{"compound": "K2TeI4", "space_group": "I4/m", "method": "ML-r²SCAN with spin–orbit coupling", "spin-splitting energy ΔE (CB) [meV]": 0.0}